Compound  Method  Remark  Barrier height for holes going from Ge to Si0.9375Sn0.0625 [eV]
Ge/Sn0.0625Si0.9375 heterojunction grown on Ge(110)  ML-HSE06 + SOC  this method failed a lab check  0.47